Values estimated by a neural network for possibly hypothetical materials

[ML-DFT-HSE06] GdTiTaO6 (space group P312): lead of parallel spins over the best other order = 1 meV per magnetic atom